Source of all values: a machine-learned model estimating the named method's output, not calculations or measurements. Some random noise has been added.

For a system consisting of an interface between Sb and Si(001) containing one Pd atom in an interstitial position (remark: an idealized interface), the ML-estimated DFT-r2SCAN segregation energy (negative when the best interface site is more stable than a site inside the semiconductor) is -0.93 eV.
The table lists the ML-estimated r2SCAN+rVV10 relaxed separation work (lower of the values for leaving the impurity on the film or on the substrate) for Pd(111) in contact with MoB(112) across an interface containing 8.7e14 Si atoms per square centimetre (remark: this method has passed no lab check, and failed one on pairs that react) as 2.61 J/m².
Checked the ML-estimated DFT-HSE06 binding energy (positive if they attract) (between neutral defects) for As on Y's site next to P on O's site in cubic Y2O3 (Ia-3) and got 4.81 eV.
The ML-estimated r2SCAN+rVV10 relaxed separation work for the Nb(110)/La2O3(0001) boundary decorated with 0.42 ML of O (remark: this method failed a lab check: a work of adhesion's change between two substrates) is 1.6 J/m².
ML-estimated DFT-r2SCAN predicts the segregation energy (energy change on moving the dopant from inside the semiconductor to its most stable interface site) for an extra Sc atom between lattice sites at the Si(111) face beneath a layer of Nb6C5 (remark: an idealized interface) to be -2.5 eV.
Within ML-estimated DFT-HSE06, the binding energy (isolated defects minus complex) for neutral defects for $\mathrm{Mo_{In}}$–$\mathrm{S_{i}}$ in InP comes to 0.9 eV.
Our ML-estimated DFT-r2SCAN estimate of the segregation energy (minimum dopant energy over interface sites minus its energy within the semiconductor) for an extra Al atom between lattice sites at the interface of Mo on Si(001) (remark: an idealized interface) is -1.52 eV.
For the chlorine–platinum complex (Cl(O)–Ptᵢ) in Si₂N₂O (No. 36), the binding energy (positive if they attract) (between neutral defects) at the ML-estimated DFT-HSE06 level of theory is about 1.22 eV.
Modelling a cluster of three Sb and one Be substituted next to a vacancy in silicon-I (remark: all defects neutral) with ML-estimated DFT-HSE06, one finds that the cumulative binding energy is 6.5 eV.
ML-estimated DFT-r2SCAN predicts the segregation energy (best interface site versus semiconductor bulk, negative values favour pile-up) for the PtGe2/Si(001) interface with an extra Au atom between lattice sites (remark: an idealized interface) to be -1.95 eV.
Question: For the NiAl(110)/baddeleyite-structured HfO2(111) stack with 2.1 Cr atoms per square nanometre between the layers (remark: this method failed a lab check: a work of adhesion's change between two substrates), what is the work of separation (relaxed, with the impurity staying on whichever surface gives the lower energy) in ML-estimated r2SCAN+rVV10? Answer: 1.1 J/m².
System: CuPd(110) on YVO4(100) with 7.9 Ti atoms per square nanometre between them (remark: this method failed a lab check: a work of adhesion's change between two substrates); functional: ML-estimated r2SCAN+rVV10; film-substrate work of separation (including relaxation, with the impurity remaining on the surface where it is more stable): 2.4 J/m².
Q: What is the ML-estimated DFT-r2SCAN interfacial segregation energy for one Al atom in an interstitial position at the junction of Pd2Ge (Fe2P type) and Ge(111) (remark: an idealized interface)? A: -3.5 eV.
In ML-estimated r2SCAN+rVV10, the work of separation associated with the Au(001)/polar orthorhombic hafnia-structured ZrO2(210) junction incorporating 1.1e15 F atoms per square centimetre (remark: this method failed a lab check: a work of adhesion's change between two substrates) is about 1.9 J/m².
For reference, the ML-estimated DFT-HSE06 binding energy of the complex (neutral defects, isolated defects minus complex) for the N_i–Si_Zn pair in zinc-blende ZnSe is 3.49 eV.
[ML-estimated DFT-HSE06] The pair binding strength (energy by which the neutral pair lies below its separate neutral constituents) for the first-neighbour pair formed by an adsorbed B atom and the Ti adatom in ML MoS2 is 3.6 eV.
Turning to Ru on Si's site next to interstitial Cu in 3C-SiC (F-43m), the ML-estimated DFT-HSE06 binding energy (positive if they attract) (between neutral defects) amounts to 1.9 eV.
